Machine-learning estimates, not calculations

ML-HSE06 run on wurtzite AlN, La at a site normally held by Al next to Ga substituting for Al (remark: shallow levels aren't counted) finished: (+1/0) level measured from the valence band maximum = 0.57 eV
ML-predicted HSE06 run on polar orthorhombic HfO2, substitutional Cd on the Hf site as a nearest neighbour of the Li_i defect (remark: shallow levels aren't counted) finished: transition level for +1/0 relative to the VBM = 0.91 eV
surrogate HSE06 run on diamond, vacancy of C next to interstitial Co (remark: shallow levels aren't counted) finished: E(0/-1) − E_VBM = 2.47 eV
ML-estimated r2SCAN run on CdTe, S on the Te site paired with a Te vacancy in charge state 0, zinc-blende finished: diffusion barrier = 1.58 eV
ML-estimated HSE06 run on β-Si3N4, complex of gallium at a nitrogen site and substitutional titanium on the silicon sublattice finished: pair binding energy at total charge +1 = 1.01 eV
estimated HSE06 run on zinc-blende GaAs, nearest-neighbor pair of silver at a gallium site and silver at a gallium site finished: binding energy evaluated at the conduction band's bottom = -1.1 eV
ML-predicted HSE06 run on 3C-SiC, Ge_Si-Si_C complex finished: binding energy with pair and constituents neutral = 0.06 eV
ML-estimated HSE06 run on C-type Y2O3, Fe atom occupying an Y site paired with Zn on the Y site finished: charge-neutral pair binding energy = 0.7 eV